# Estimates from a network trained on simulations for real and hypothetical materials (not calculations)

Calculations on R3̄c TeO₃(101̄1)/P4̄m2 HgCdTe₂(100) [zincblende (110)] with ML-r²SCAN+rVV10 (remark: this method failed a lab check) yield a work of separation W_sep of 1.43 J/m^2.
With ML-r²SCAN+rVV10, we obtain for P4/nmm PaAs₂(001)/I4̄2d SiO₂(110) (remark: this method failed a lab check) a work of separation W_sep of 1.35 J/m^2.